ML estimates for materials that may not exist:

ML-r²SCAN+rVV10 run on Cs4RbCuO2S in P4/mmm finished: electron effective mass me* along the c direction = 0.74 mₑ
ML-r²SCAN+U run on perovskite GdTiO₃ finished: electron effective mass me* along the c direction = 2.72 mₑ
ML-r2SCAN run on MnScCsO₃ in Cmcm, orthorhombic finished: electron effective mass me* along the c direction = 0.51 mₑ
ML-r²SCAN+U+rVV10 run on K3AgMn2Br8 in P-3m1 finished: electron effective mass me* along the c direction = 0.51 mₑ
ML-r²SCAN+rVV10 run on C₁₃H₉FN₄O₄ in P1̄, triclinic finished: electron effective mass me* along the c direction = 5.7 mₑ
ML-r²SCAN+rVV10 run on C₁₂H₁₆B₂Mg in P2₁/c, monoclinic finished: electron effective mass me* along the c direction = 3.5 mₑ
ML-r2SCAN run on Ba₂VSbO₈ in P3̄1c, trigonal finished: electron effective mass me* along the c direction = 16.5 mₑ
ML-r²SCAN+U run on KHg₂Co₂F₁₁ in C2/m, monoclinic finished: electron effective mass me* along the c direction = 12.5 mₑ
ML-r²SCAN+U run on Mo3P2O9 in C2/c finished: electron effective mass me* along the c direction = 2.60 mₑ
ML-r²SCAN+rVV10 run on Y₂ZrS₅ in Cmcm, orthorhombic finished: electron effective mass me* along the c direction = 1.09 mₑ
ML-r2SCAN run on YWO₄ in P2₁/c, monoclinic finished: electron effective mass me* along the c direction = 0.87 mₑ
ML-r²SCAN+rVV10 run on CH10GaFN2O6P2 in Cmcm finished: electron effective mass me* along the c direction = 0.62 mₑ
ML-r²SCAN+rVV10 run on Na₅NbO₄F₂ in Amm2, orthorhombic finished: electron effective mass me* along the c direction = 0.86 mₑ
ML-r2SCAN run on CsFe in I4₁/acd, tetragonal finished: electron effective mass me* along the c direction = 1.60 mₑ
ML-r2SCAN run on ScYAg₂O₄ in P3̄m1, trigonal finished: electron effective mass me* along the c direction = 0.57 mₑ
ML-r2SCAN run on rhombohedral perovskite HgTiO₃ in R3̄c, rhombohedral finished: electron effective mass me* along the c direction = 0.41 mₑ
ML-r2SCAN run on LiNO3 in R-3 finished: electron effective mass me* along the c direction = 10.9 mₑ
ML-r2SCAN run on SiGe₂Mo₃O₁₅ in C2, monoclinic finished: electron effective mass me* along the c direction = 5.2 mₑ
ML-r²SCAN+rVV10 run on C₇Li₃N₂NaO₆ in P3₁21, trigonal finished: electron effective mass me* along the c direction = 5.6 mₑ
ML-r²SCAN+rVV10 run on AgZnAuSiTe₄ in I4̄, tetragonal finished: electron effective mass me* along the c direction = 0.086 mₑ
ML-r2SCAN run on chiolite (Na₅Al₃F₁₄) finished: electron effective mass me* along the c direction = 0.60 mₑ
ML-r2SCAN run on Sr2LiInSi18Ge5C21 in P2/c finished: electron effective mass me* along the c direction = 1.28 mₑ
ML-r2SCAN run on SrZnUO5 in P-1 finished: electron effective mass me* along the c direction = 20.7 mₑ
ML-r²SCAN+U run on Mg₃₀AlVO₃₂ in P4/mmm, tetragonal finished: electron effective mass me* along the c direction = 0.39 mₑ
ML-r2SCAN run on SrHfIrO₆ in P312, trigonal finished: electron effective mass me* along the c direction = 8.4 mₑ
ML-r²SCAN+rVV10 run on KMgBr₂Cl in P2₁/m, monoclinic finished: electron effective mass me* along the c direction = 0.37 mₑ
ML-r²SCAN+rVV10 run on RbSr₂Cd₂Sb₃ in Pnma, orthorhombic finished: electron effective mass me* along the c direction = 0.52 mₑ
ML-r²SCAN+rVV10 run on Na₂ZnGeCl₆ in R3, rhombohedral finished: electron effective mass me* along the c direction = 0.91 mₑ
ML-r²SCAN+rVV10 run on ordered Na₀.₅Li₀.₅CaCl₃ in R3, rhombohedral finished: electron effective mass me* along the c direction = 0.51 mₑ
ML-r²SCAN+rVV10 run on K₃UAtHBr₄ in P3̄m1, trigonal finished: electron effective mass me* along the c direction = 1.21 mₑ
ML-r²SCAN+rVV10 run on IrBr₂F₂ in P1̄, triclinic finished: electron effective mass me* along the c direction = 4.8 mₑ
ML-r²SCAN+U run on Lu3Co2O7 in Cc finished: electron effective mass me* along the c direction = 8.9 mₑ